Formula  Symmetry  Case  Theory  Remark  Result
HfN contact on Ga2AsSb(001)  -  -  ML-r2SCAN with HSE06 band edges  this method failed a lab check  Schottky barrier height for electrons 0.17 eV
orthorhombic Al10Sn2O19  Cmc2_1  -  ML-DFT-HSE06  -  predicted bandgap 4.74 eV
amorphous Cu41Zr41Ni18  -  -  ML-DFT-r2SCAN  a learned potential made the glass; the modulus is about 15% above a fully relaxed glass's  modulus of elasticity 85 GPa
I4/mmm Ba4As2O(001) on a P2_1/c TaON(100) substrate  -  -  ML-r2SCAN+rVV10 with HSE06 band edges  -  VBO (Ba4As2O relative to TaON) 2.57 eV
monoclinic CaLaMnWO6  Pc  -  ML-DFT-HSE06  -  predicted bandgap 1.90 eV
CrB contact on ZnTe(110)  -  -  ML-DFT-r2SCAN  -  areal energy density of the interface 2.33 J/m2
LaIn0.75Al0.25O3/BaTi0.25Hf0.75O3 heterojunction (substrate: PbTi0.5Ge0.5O3(001))  -  -  an ML model of a dielectric-dependent hybrid+SOC  this method failed a lab check  CBO (BaHf0.75Ti0.25O3 relative to LaAl0.25In0.75O3) -1.41 eV
orthorhombic Cu2HgSiSe4  Pmn2_1  La incorporated on the Hg sublattice (LaHg), under the most favorable growth conditions for the defect  ML-r2SCAN with HSE06 band edges  further charges may be stable  formation energy with the Fermi level at midgap 1.32 eV
trigonal BiGeS4  P-3  -  ML-r2SCAN+rVV10  -  εs 19.3
I4/mmm TaNi2(110)/Ibam Ba2ZnSb2(010)  -  -  ML-r2SCAN+rVV10 with HSE06 band edges  this method failed a lab check  Schottky barrier height for electrons 0.12 eV
orthorhombic FeAs4  C222_1  C incorporated on the As sublattice (CAs)  ML-r2SCAN with HSE06 band edges  further charges may be stable  (0/-) thermodynamic transition level above the valence band edge 0.71 eV
orthorhombic SrIr2Al5  Immm  -  ML-DFT-r2SCAN  -  compression modulus 79 GPa
monoclinic SrW(SO4)2  C2/m  -  ML-DFT-HSE06  -  predicted bandgap 2.09 eV
As40Se36Ge21Ga3 glass  -  -  ML-DFT-HSE06  a learned potential made the glass  predicted Eg excluding tail states 1.83 eV
orthorhombic Ba3Ga4Al4  Immm  -  ML-DFT-r2SCAN  -  plasma energy 2.95 eV
rhombohedral Ca4SnTe5  R-3m  -  ML-r2SCAN and r2SCAN+rVV10  -  εs 22.7